Surrogate-model predictions

{"formula": "TiGa3(112)/Cr2O3(01-12) interface", "xc": "ML-predicted r2SCAN+rVV10", "remark": "this method failed a lab check: work of separation", "work of separation [J/m²]": 2.12}
{"formula": "Al3Sc(111)/Mo-terminated Mo3Si(110) (A15 structure)", "xc": "ML-predicted r2SCAN+rVV10", "remark": "this method has passed no lab check, and failed one on pairs that react", "work of separation [J/m²]": 3.84}
{"formula": "Pnma Nb2C(100) on Pm-3m ScPt(110)", "xc": "ML-predicted r2SCAN+rVV10", "work of separation [J/m²]": 2.71}
{"formula": "BaPd(010)/rhombohedral CuAlO2(01-12) interface", "xc": "ML-predicted r2SCAN+rVV10", "remark": "this method failed a lab check: work of separation", "work of separation [J/m²]": 0.77}
{"formula": "Ni(111)/Ag5SbS4(110) interface", "xc": "ML-predicted r2SCAN+rVV10", "remark": "this method failed a lab check: work of separation", "work of separation [J/m²]": 2.11}
{"formula": "BaHfN2(001)/CuAlTe2(110) interface", "xc": "ML-predicted r2SCAN+rVV10", "work of separation [J/m²]": 0.62}
{"formula": "I41/amd Mo2N(101) on P63/mmc NiAs(10-10)", "xc": "ML-predicted r2SCAN+rVV10", "work of separation [J/m²]": 3.67}
{"formula": "Sr3Sn2O7(100)/Bi2In4S9(001) interface", "xc": "ML-predicted r2SCAN+rVV10", "work of separation [J/m²]": 0.66}
{"formula": "AlGaN2(010) [wurtzite (10-10)]/BaI2(001) interface", "xc": "ML-predicted r2SCAN+rVV10", "work of separation [J/m²]": 0.69}
{"formula": "Mo5Si3(100)/ScSi(001) interface", "xc": "ML-predicted r2SCAN+rVV10", "work of separation [J/m²]": 3.13}
{"formula": "CaF2(111)/CuInS2(101) interface", "xc": "ML-predicted r2SCAN+rVV10", "work of separation [J/m²]": 0.43}
{"formula": "ZrN(100)/Mo3Ge(110) interface", "xc": "ML-predicted r2SCAN+rVV10", "work of separation [J/m²]": 3.23}
{"formula": "GaF3(10-14)/NaCl(110) interface", "xc": "ML-predicted r2SCAN+rVV10", "work of separation [J/m²]": 0.81}
{"formula": "Li2ZrF6(10-11)/MgBr2(0001) interface", "xc": "ML-predicted r2SCAN+rVV10", "work of separation [J/m²]": 0.15}
{"formula": "SrGa4(112)/Nb(110) interface", "xc": "ML-predicted r2SCAN+rVV10", "work of separation [J/m²]": 2.67}
{"formula": "ScPt(110)/CuS(0001) interface", "xc": "ML-predicted r2SCAN+rVV10", "work of separation [J/m²]": 2.28}